Surrogate-model predictions for materials that may not exist (not calculations):

ML-HSE06 with spin–orbit coupling predicts that GaAs/In0.125Ga0.875As0.6875Sb0.3125 on In0.125Ga0.875As(001) (remark: this method failed a lab check) has a VBO (GaAs − In<sub>0.125</sub>Ga<sub>0.875</sub>As<sub>0.6875</sub>Sb<sub>0.3125</sub>) of -0.44 eV.
ML-HSE06 with spin–orbit coupling predicts that a MgS<sub>0.3125</sub>Se<sub>0.6875</sub>/In<sub>0.625</sub>Ga<sub>0.375</sub>As heterostructure on GaAs(001) (remark: this method failed a lab check) has a CBO (In<sub>0.625</sub>Ga<sub>0.375</sub>As − MgS<sub>0.3125</sub>Se<sub>0.6875</sub>) of -0.94 eV.
ML-r2SCAN+rVV10 predicts that a-Al<sub>0.75</sub>Y<sub>0.15</sub>Ge<sub>0.1</sub>O<sub>1.415</sub>N<sub>0.09</sub> (remark: a learned potential made the glass) has a Young modulus of 141 GPa.
ML-r2SCAN gives Ba5Al4Ga6Si10O40 [Pca21] an effective mass of a hole (m*<sub>h</sub>) of 20.6 m₀.
ML-HSE06 predicts that MnSn<sub>2</sub>F<sub>9</sub> [#12] has an estimated energy gap of 2.12 eV.
ML-r2SCAN predicts that Zr<sub>2</sub>Be<sub>5</sub>Si<sub>3</sub>O<sub>15</sub> [#14] has an average linear thermal expansion coefficient at room temperature of 3.7 ×10⁻⁶ K⁻¹.
ML-r2SCAN+rVV10 predicts that orthorhombic PbBi<sub>2</sub>S<sub>4</sub>(001)/cubic Cu(100), fit 4 (remark: this method failed a lab check) has an interface separation energy of 1.48 J/m².
ML-r2SCAN+U predicts that Pb2CuGaO4 [P21/c] has a K<sub>0</sub> of 39.1 GPa.
ML-HSE06 gives the (01-12) surface plane of GeAs<sub>4</sub>Se<sub>7</sub> [#164] (from the bulk band edges) an ionization potential (IP) of 4.98 eV.
ML-r2SCAN+rVV10 predicts that cubic RbF(100)/cubic InP(110) (remark: this method failed a lab check) has an interface separation energy of 0.32 J/m².
an ML model of a dielectric-dependent hybrid with spin–orbit coupling predicts that a β-Al<sub>0.5</sub>In<sub>0.25</sub>Ga<sub>1.25</sub>O<sub>3</sub>/β-Al<sub>1.25</sub>In<sub>0.25</sub>Ga<sub>0.5</sub>O<sub>3</sub> heterostructure on β-YInO<sub>3</sub>(010) (remark: this method failed a lab check) has a VBO (β-Al<sub>0.5</sub>In<sub>0.25</sub>Ga<sub>1.25</sub>O<sub>3</sub> − β-Al<sub>1.25</sub>In<sub>0.25</sub>Ga<sub>0.5</sub>O<sub>3</sub>) of 0.25 eV.
ML-r2SCAN with hybrid band edges predicts that amorphous Sm0.8Nb0.2O1.7 on GaN (remark: a learned potential made the glass; this method failed a lab check; 4f levels left out) has a CBO (Sm<sub>0.8</sub>Nb<sub>0.2</sub>O<sub>1.7</sub> relative to GaN) of 1.32 eV.